amorphous Si82Mg18 oxide was studied in ML-HSE (remark: a learned potential made the glass), where its estimated band gap Eg including band-tail states equals 5.70 eV.
Within ML-GGA-PBEsol, the (10-2) face of AgPdSb4 (P21/c) is found to have an E_vac − EF of 4.55 eV.